Estimated by a model fitted to DFT

ML-predicted HSE06 gives barium substituting for aluminum next to interstitial fluorine in θ-Al2O3 (remark: shallow levels aren't counted) a transition level for +2/+1 relative to the VBM of 0.09 eV.
surrogate HSE06 predicts that the Mg_La-Fe_i complex in hexagonal La2O3 (remark: shallow levels aren't counted) has a +2/+1 level, VBM-referenced of 1.9 eV.
ML-predicted HSE06 gives the C_i defect directly beside substitutional As on the Hf site in Hf0.5Zr0.5O2 in hafnia's polar orthorhombic form, with Hf and Zr in alternate (001) planes (remark: shallow levels aren't counted) a +1/-1 level relative to the VBM of 3.39 eV.
ML-HSE06 gives the P_C-V_C pair in 4H-SiC (remark: shallow levels aren't counted) a +1/0 level relative to the VBM of 2.06 eV.
ML-predicted HSE06 gives substitutional Te on the O site next to substitutional La on the Hf site in monoclinic HfO2 in P21/c (remark: shallow levels aren't counted) a position of the +3/+1 level above the VBM of 1.53 eV.
surrogate HSE06 gives F on the C site paired with an extra, interstitial Cu atom in cubic diamond (C) (remark: shallow levels aren't counted) a ε(-1/-2) − E_V of 4.7 eV.
ML-estimated HSE06 predicts that the Mn_Al-Mn_Al complex in wurtzite AlN (remark: shallow levels aren't counted) has a (-1/-2) level measured from the valence band maximum of 3.06 eV.
ML-HSE06 predicts that the Sb-on-Sn substitution in the first coordination shell of a single K atom replacing Sn in rutile SnO2 in P42/mnm (remark: shallow levels aren't counted) has a +2/+1 ionization level above the VBM of 0.2 eV.
ML-estimated HSE06 gives interstitial Cu next to interstitial vanadium (V, which isn't a vacancy) in diamond cubic Si in Fd-3m (remark: shallow levels aren't counted) a transition level above valence band (+2/+1) of 0.48 eV.
estimated HSE06 predicts that the Ba_Si-Na_i complex in low quartz (SiO2) (remark: shallow levels aren't counted) has a +1/0 ionization level above the VBM of 1.75 eV.
estimated HSE06 predicts that a complex of lanthanum substituting for silicon and tantalum at a silicon site in β-Si3N4 (remark: shallow levels aren't counted) has a thermodynamic charge transition level (+1/0) from the valence band of 0.82 eV.
ML-predicted HSE06 predicts that the first-neighbour pair formed by the Li interstitial and Si on the O sublattice in monoclinic Ga2O3 (remark: shallow levels aren't counted) has a +1/-1 level relative to the VBM of 3.21 eV.
ML-HSE06 predicts that the nearest-neighbour configuration of In at a site normally held by Ge and the Al_Ge substitutional defect in diamond-cubic Ge in Fd-3m (remark: shallow levels aren't counted) has a 0/-1 charge-state transition energy above the VBM of 0.15 eV.
ML-predicted HSE06 gives F on N's site next to a vacancy of N in wurtzite GaN in P63mc (remark: shallow levels aren't counted) a +3/+1 level, VBM-referenced of 1.97 eV.
ML-HSE06 predicts that Zn substituting for Si as a nearest neighbour of F substituting for O in Si2N2O in Cmc21 (remark: shallow levels aren't counted) has a thermodynamic -1/-3 level above the valence band of 5.75 eV.
estimated HSE06 gives Mg on B's site next to interstitial Co in cubic BN (remark: shallow levels aren't counted) a E(+1/0) − E_VBM of 2.74 eV.
ML-predicted HSE06 gives a complex of nitrogen at an oxygen site and strontium substituting for germanium in quartz-type GeO2 (remark: shallow levels aren't counted) a E(+1/0) − E_VBM of 2.3 eV.
ML-predicted HSE06 gives W on Y's site next to Zr on Y's site in bixbyite Y2O3 (remark: shallow levels aren't counted) a -1/-2 thermodynamic level (from VBM) of 5.36 eV.
ML-estimated HSE06 predicts that the As_Zr-Cr_i pair in monoclinic ZrO2 (remark: shallow levels aren't counted) has a transition level above valence band (+1/0) of 3.08 eV.